Estimated by a model fitted to DFT

estimated DFT-HSE06 run on monoclinic HfO2 (P21/c), B on Hf's site next to F on O's site (remark: shallow levels aren't counted) finished: (−1/−2) defect level above the top of the valence band = 5.17 eV